Machine-learning estimates, not calculations

With surrogate HSE06, we obtain for a Si atom occupying a B site beside Re substituting for B in cubic BN a complex binding energy for total charge 0 of 1.2 eV.
With ML-estimated HSE06, we obtain for As occupying one O site paired with Sn at a site normally held by Si at nearest-neighbour distance in α-quartz SiO2 a binding energy (attraction positive) for As_O(0) + Sn_Si(0) → As_O–Sn_Si(0) of 0.85 eV.
Calculations on the Fe-on-Ti substitution directly beside the Ga_O substitutional defect in tetragonal SrTiO3 with ML-estimated HSE06 yield a binding energy, neutral complex from neutral partners of 2.15 eV.
Calculations on Ca in place of one Zr atom next to a P atom occupying an O site in m-ZrO2 with surrogate HSE06 yield a stabilization energy of the pair in Ca_Zr(-2) + P_O(+2) → Ca_Zr–P_O(0) of 1.42 eV.
With ML-estimated HSE06, we obtain for an In_Si substitution paired with a C atom at an interstitial site in 4H-SiC a binding energy (positive if they attract) (between neutral defects) of 2.03 eV.
Calculations on an extra, interstitial O atom beside Fe on the Ge site in quartz-type GeO2 with ML-predicted HSE06 yield a binding energy when E_F lies at the host's own trapped hole's level of 0.22 eV.
With surrogate HSE06, we obtain for substitutional Nb on the Ga site paired with an interstitial C atom at nearest-neighbour distance in zinc-blende GaSb an energy lowering upon pairing, Nb_Ga(0) + C_i(0) → Nb_Ga–C_i(0) of 0.48 eV.
With ML-estimated HSE06, we obtain for the Cl_N-Te_N complex in wurtzite AlN a complex binding energy for total charge -1 of 0.6 eV.
With surrogate HSE06, we obtain for one Sr atom in place of a host Hf atom directly beside Mn occupying one Hf site in monoclinic HfO2 (space group P21/c) a binding energy for E_F pinned at the conduction band's bottom of -1.14 eV.
Calculations on C on O's site next to Na on Al's site in α-Al2O3 with surrogate HSE06 yield a binding energy (positive if they attract) (C_O(+4) + Na_Al(-2) → C_O–Na_Al(+2)) of 4.62 eV.
With ML-estimated HSE06, we obtain for a Cl interstitial next to a H_i interstitial in diamond cubic Si a binding energy (positive if they attract) (Cl_i(+1) + H_i(-1) → Cl_i–H_i(0)) of 1.72 eV.
With estimated HSE06, we obtain for substitutional Sn on the Si sublattice beside Mn at a Si site in beta-Si3N4 (space group P63/m) a binding energy (attraction positive) for Mn_Si(-2) + Sn_Si(0) → Mn_Si–Sn_Si(-2) of 0.02 eV.
Calculations on the first-neighbour pair formed by the Ta-on-In substitution and the Mo_In substitutional defect in CuAu-I ordered InGaAs2 (space group P-4m2) (an ordered alloy) with estimated HSE06 yield a binding energy (positive if they attract) (Fermi level at mid-gap) of -0.09 eV.
Calculations on Y on the Si sublattice with Nb on the Si sublattice as its nearest neighbour in Si2N2O (space group Cmc21) with ML-HSE06 yield a binding energy for E_F pinned at mid-gap of 0.98 eV.
Calculations on Li on the Ga site paired with a W_Ga substitution in beta-Ga2O3 with ML-HSE06 yield a charge-conserving binding energy for Li_Ga(-2) + W_Ga(+1) → Li_Ga–W_Ga(-1) of 1.04 eV.
With ML-estimated HSE, we obtain for a vacancy of N next to interstitial vanadium (V, which isn't a vacancy) in wurtzite GaN (space group P63mc) a binding energy (positive if they attract) (between neutral defects) of 2.63 eV.